Estimates, from a fitted model

# ML-estimated shear modulus μ [GPa]; ML-estimated modulus of compression [gigapascals]; ML-estimated volume per atom [Å³ per atom]; ML-estimated melting point [K]; ML-estimated heat of formation [eV/atom]
Lu₀.₈₇Eu₀.₁₃PO₄ = 66 160 11.82 1900 -3.4
Nd₂SrGa₂O₇ = 82 154 12.60 1900 -3.1
Ca₂ZnSb₂ = 24.6 43.0 28.0 1400 -0.9
PdGa₂ [P6/mmm] = 27.4 114 16.57 980 -0.51
MgFe(SiO3)2 = 69 130 10.44 1600 -2.9
CuGeF₆ = 24.1 24.5 12.22 800 -2.4
FeKO₆Si₂ = 40.0 70 13.14 1400 -2.7
In5C3N = 54 102 16.35 1100 0.38